Zn (Fm-3m), dilute Ti solute by ML-r²SCAN -> heat of solution from its element -0.43 eV
A15 elemental tantalum, zirconium dissolved at low concentration by ML-r²SCAN -> heat of solution from its element 0.55 eV
columbium (Im-3m), magnesium dissolved at low concentration by ML-r²SCAN -> heat of solution from its element 0.73 eV
Ir (Fm-3m), dilute Cu solute by ML-r²SCAN -> heat of solution from its element 0.48 eV
zirconium (P6/mmm), silver dissolved at low concentration by ML-r²SCAN -> heat of solution from its element 0.29 eV
fcc elemental rhodium, niobium dissolved at low concentration by ML-r²SCAN -> heat of solution from its element -2.01 eV
molybdenum (Im-3m), germanium dissolved at low concentration by ML-r²SCAN -> heat of solution from its element -0.04 eV